Compound, Method, Remark, ΔE_c (second layer relative to the first layer) [eV]
In0.1875Al0.8125As0.4375P0.5625/Ga0.75In0.25P grown on GaAs0.5P0.5(001), ML-HSE06 + SOC, this method failed a lab check, 0.38
Cd0.6875Zn0.3125Se/Al0.0625In0.9375P grown on InP(110), ML-HSE06 + SOC, this method failed a lab check, 0.22
Ga0.75Al0.25Sb/In0.625Al0.1875Ga0.1875As grown on GaSb(001), ML-HSE06 + SOC, this method failed a lab check, -0.87
In0.3125Ga0.6875As0.375Sb0.625/GaSb0.9375As0.0625 grown on GaSb(001), ML-HSE06 + SOC, this method failed a lab check, 0.35
CdTe/InSb0.8125P0.1875 grown on InAs(001), ML-HSE06 + SOC, this method failed a lab check, -0.47
In0.1875Al0.75Ga0.0625As/Mg0.125Zn0.875Se grown on GaAs(001), ML-HSE06 + SOC, this method failed a lab check, -0.19
Ga0.875Al0.125Sb/Al0.5In0.5As grown on AlAs0.375Sb0.625(001), ML-HSE06 + SOC, this method failed a lab check, -0.44
InP0.75As0.25/Al0.75In0.25As grown on InP(001), ML-HSE06 + SOC, this method failed a lab check, 0.64
CdS0.375Se0.5625Te0.0625/GaP grown on InP(001), ML-HSE06 + SOC, this method failed a lab check, 0.38
Ga0.6875Al0.3125As/Ge0.8125Si0.1875 grown on GaAs(001), ML-HSE06 + SOC, this method failed a lab check, -0.17
GaSb0.875As0.125/In0.3125Al0.6875As0.5Sb0.5 grown on Cd0.25Mg0.75Se(110), ML-HSE06 + SOC, this method failed a lab check, 0.22
Al0.8125In0.1875N/ZnO grown on GaN(10−10), ML-HSE06 + SOC, this method failed a lab check, -0.63
AlP0.625As0.375/Ga0.375Al0.625As grown on GaAs(001), ML-HSE06 + SOC, this method failed a lab check, 0.50
Cd0.3125Zn0.6875Se/Mg0.8125Hg0.1875Se0.875Te0.125 grown on InP(001), ML-HSE06 + SOC, this method failed a lab check, 0.15
Ge0.0625Si0.9375/Cd0.375Zn0.625S grown on Si(001), ML-HSE06 + SOC, this method failed a lab check, 0.05
GaSb/In0.6875Al0.3125As0.75Sb0.25 on AlSb(001), ML-HSE06 + SOC, this method failed a lab check, -0.40
GaAs/In0.125Al0.25Ga0.625As grown on GaAs(110), ML-HSE06 + SOC, this method failed a lab check, 0.12
Ga0.0625In0.9375As/In0.8125Al0.1875As0.25P0.75 grown on InP(001), ML-HSE06 + SOC, this method failed a lab check, 0.60
Cd0.375Zn0.625Se/MgSe grown on GaAs(001), ML-HSE06 + SOC, this method failed a lab check, 0.78
Ga0.1875In0.8125As/InAs grown on In0.5625Ga0.4375Sb(001), ML-HSE06 + SOC, this method failed a lab check, 0.02
ZnSe0.875S0.125/AlSb0.4375P0.5625 grown on Si0.75Ge0.25(001), ML-HSE06 + SOC, this method failed a lab check, -0.10
Ga0.8125Al0.1875N/Al0.8125In0.1875N grown on InN(0001), ML-HSE06 + SOC, this method failed a lab check, 0.33
Ge0.96875Si0.03125/MgS grown on Ge(110), ML-HSE06 + SOC, this method failed a lab check, 0.55
GaSb0.5As0.5/In0.125Ga0.875As0.5625P0.4375 grown on GaAs0.75Sb0.25(001), ML-HSE06 + SOC, this method failed a lab check, -0.11